Machine-learning estimates for known or invented materials (not first-principles results)

1. a-Ga–Si–Te–Se (18 at.% Ga, 13 at.% Si, 38 at.% Te and 31 at.% Se): an ML model of a learned potential volumetric mass density 4.48 g/cc
2. film of PtAl(100) [P2<sub>1</sub>3] on Co(10-10) [P6<sub>3</sub>/mmc]: ML-r²SCAN+rVV10 (remark: this method failed a lab check) work of separation per unit area 3.38 J/m^2
3. amorphous tantalum silicon oxide (Si/(Ta+Si) = 0.29): ML-r²SCAN with HSE06's shift (remark: a learned potential made the glass; this method failed a lab check) predicted Tauc-plot optical bandgap 4.88 eV
4. Li4Hf3Cu20Ge8 (space group P63mc), (10-12) surface: an ML model of the study of adsorption in HSE06 (starting from r²SCAN's structures) ΔE<sub>ads</sub>(HCOO) at the HSE06 level -2.94 eV
5. Y<sub>12</sub>BeZnTe<sub>5</sub>Se<sub>5</sub> (space group P-42m, tetragonal): ML-DFT (r2SCAN) compression modulus 69 GPa
6. Li<sub>2</sub>Se(111) [Fm-3m]/RbH(100) [Fm-3m] heterostructure: ML-r²SCAN+rVV10 with HSE06 band edges valence-band edge of Li<sub>2</sub>Se above that of RbH 0.38 eV
7. Si<sub>4</sub>H<sub>9</sub>NO<sub>2</sub>S (space group Pbca, orthorhombic): ML-r²SCAN+rVV10 average electron effective mass 1.53 mₑ
8. CaTiGe<sub>3</sub>O<sub>9</sub> (space group P-6c2, hexagonal), (10-10) face: ML-DFT (r2SCAN) specific surface energy 1.11 J/m^2
9. CsLaZnS<sub>3</sub> (space group Cmcm, orthorhombic), O<sub>S</sub>, under the most favorable growth conditions for the defect: ML-r²SCAN+rVV10 with HSE06 band edges (remark: further charges may be stable) defect formation energy at mid-gap 0.90 eV
10. a-SiBZrON (25.8 at.% Si, 8.8 at.% B, 2.2 at.% Zr, 51.2 at.% O and 12 at.% N): ML-r²SCAN with HSE06's shift (remark: a learned potential made the glass; this method failed a lab check) predicted Tauc-plot optical bandgap 4.97 eV
11. beta-Co, dilute Ti impurity: ML-DFT (r2SCAN) heat of solution with respect to the pure elemental solute -0.80 eV
12. Pb(001) deposited on In<sub>2</sub>O<sub>3</sub>(110) (bixbyite type): ML-r²SCAN+rVV10 (remark: this method failed a lab check) interface separation energy 0.94 J/m^2
13. LiCo<sub>2</sub>S<sub>4</sub> homobilayer: ML-r²SCAN+rVV10 (remark: this method failed a lab check) separation energy per unit area 0.544 J/m^2
14. Pa (space group Im-3m, cubic), dilute Ba impurity: ML-DFT (r2SCAN) heat of solution with respect to the pure elemental solute 1.93 eV
15. RuAl(100) [Pm-3m]/InGaP<sub>2</sub>(100) [P-4m2] [zincblende (110)] stack: ML-r²SCAN+rVV10 with HSE06 band edges (remark: this method failed a lab check) E<sub>c</sub> − E<sub>F</sub> at the interface 0.89 eV
16. YN(100) [Fm-3m]/Y<sub>6</sub>WO<sub>12</sub>(01-12) [R-3] heterostructure: ML-r²SCAN+rVV10 with HSE06 band edges valence-band edge of YN above that of Y<sub>6</sub>WO<sub>12</sub> 2.59 eV